Values estimated by a neural network for real and hypothetical materials (not simulated directly)

ML-HSE06 hybrid DFT run on strontium oxide [Fm-3m, No. 225], missing O atom (remark: further charges may be stable) finished: donor level (+/0) above E_v = 3.90 eV
ML-r2SCAN+rVV10 run on MoSrO4 [P-4n2], (100) surface finished: E_vac − E_VBM = 7.44 eV
ML-r2SCAN meta-GGA run on SrBi2Se4 [P2/m] finished: formation enthalpy = -0.99 eV per atom
ML-r2SCAN meta-GGA run on Pt3GeSe5 [Pm, No. 6], (101) surface finished: work function Φ = 5.25 eV
ML-HSE06 hybrid DFT run on SnZr3O8 [P2, No. 3], Zr-site Nb (remark: further charges may be stable) finished: donor level (+/0) above E_v = 4.02 eV
ML-r2SCAN meta-GGA run on Ir5Ni2Co2 [C2/m, No. 12] finished: formation enthalpy = 0.04 eV per atom
ML-r2SCAN meta-GGA run on V2CoYO8 [I-4m2, No. 119] finished: static k value = 21.0
ML-r2SCAN meta-GGA run on Rh3La2C2 [P1, No. 1] finished: formation enthalpy = -0.48 eV per atom
ML-r2SCAN meta-GGA run on glassy SiMgTaOxNy (Si:Mg:Ta = 92:5:3, O:N = 79:21) (remark: a learned potential made the glass) finished: energy of formation (E_form) = -2.44 eV per atom
ML-r2SCAN meta-GGA run on Mo2Nb13Ti3NO43 [P1, No. 1], temperature: 300 finished: mean κ_lat at 300 K with no phonon–isotope scattering (r2SCAN phonon BTE) = 2.97 W m-1 K-1
ML-r2SCAN meta-GGA run on Sr2Zn7 [R-3m], (0001) surface finished: work function Φ = 2.26 eV
ML-r2SCAN+rVV10 with HSE06 band edges run on CuYBaTe3 [Cmcm, No. 63], H interstitial defect (remark: further charges may be stable) finished: donor level (+/0) above E_v = 0.59 eV
ML-r2SCAN+rVV10 with HSE06 band edges run on AgAuF4 (110) covered by Ti5Te4 (110) (remark: this method failed a lab check) finished: Schottky barrier Φ_n = 0.94 eV
ML-DFT (PBEsol) run on HfTiZr2 [F-43m], (210) surface finished: specific surface energy = 1.85 J/m^2
ML-r2SCAN and r2SCAN+rVV10 run on Be3Cs2S4 [Ibam, No. 72] finished: high-frequency dielectric constant = 4.03
ML-r2SCAN meta-GGA run on Mg in hcp Co at 900 K finished: grain-boundary segregation free energy ΔG_seg = -0.45 eV
ML-HSE06 + SOC run on CdSe0.375Te0.625/In0.5Ga0.5Sb on CdTe(001) (remark: this method failed a lab check) finished: valence band offset ΔE_v (positive if lower in In0.5Ga0.5Sb) = -0.85 eV
ML-r2SCAN+U run on ZnCu6PtO8 [Cmmm] finished: rigidity modulus = 32.2 GPa
ML-r2SCAN meta-GGA run on BeMnSiO5H [P21/c, No. 14], T/K = 300 finished: k_L (no isotope scattering) = 11.8 W m-1 K-1
ML-r2SCAN meta-GGA run on Pt3Tc deposited on a-HfO2, with 4.5 O/nm² at the interface (remark: a learned potential made the glass; this method failed a lab check) finished: effective work function (EWF) = 5.54 eV
ML-r2SCAN meta-GGA run on Ti4GaN5 [I4/mmm, No. 139] finished: electrical resistivity at 300 K = 36.2 micro-ohm cm
ML-r2SCAN meta-GGA run on iron [Fm-3m, No. 225], isolated Au solute atom finished: solution energy relative to the elemental solute = 1.07 eV
ML-r2SCAN meta-GGA run on GaRhZr4 [I422, No. 97], Ga–Rh antisite pair, charge: 0 finished: formation energy of a pair of neighbouring anti-site defects = 0.22 eV
ML-r2SCAN meta-GGA run on Fe2Zn5S8 [I-4m2, No. 119] finished: formation enthalpy = -0.78 eV per atom